compound	space group	theory	remark	result
Sr3Ge3Zn	Cmcm	ML-r²SCAN	-	interband ε_2 at 1.25 eV 12.5
BiNiF5	C2/c, no. 15	ML-r²SCAN+U shifted to the HSE06 gap	-	E_onset (direct absorption, α = 1/μm) 5.59 eV
Ca6Nb2Hg3Mo3Ru2	C2/m	ML-r²SCAN	-	elastic stiffness constant C12 46 GPa
Y4TlGaSe2	P-6m2, no. 187	ML-r²SCAN	-	elastic modulus (E) 95 GPa
OsN(PN4)	C2/c, no. 15	ML-r²SCAN shifted to the HSE06 gap	-	birefringence Δn at 589 nm 1.29
Ba2UO4	Pbam, no. 55	ML-r²SCAN+rVV10 shifted to the HSE06 gap	-	ideal solar cell efficiency η (thickness L = 0.5 μm, direct absorption) 18.7 %
amorphous Al/In-doped ZnO (12 cation % Al and 7 cation % In)	-	ML-r²SCAN with HSE06's shift	a learned potential made the glass; this method failed a lab check	refractive index n at λ = 633 nm 2.001
Rh2IrInB	P4/mmm	ML-r²SCAN	-	Debye temp. 392 K